Machine-learning estimates for materials that may not exist (not calculations)

ML-r2SCAN with HSE06 band edges run on SrMg₃TiN₄ (strontium magnesium titanium nitride) (I4₁/a), As atom occupying a N lattice site (As(N)) (remark: further charges may be stable) finished: (+1/0) CTL above the VBM = 0.86 eV
ML-DD-RSH-CAM run on HgCd₂S₃ (mercury cadmium sulfide) (Cc), Mn atom occupying a Cd lattice site (Mn(Cd)) (remark: further charges may be stable) finished: (+1/0) CTL above the VBM = 0.19 eV